{"formula": "K1 O3 Re1 S1", "sg": "P21/c, No. 14", "xc": "ML-r2SCAN meta-GGA", "average electron effective mass [m_e]": 6}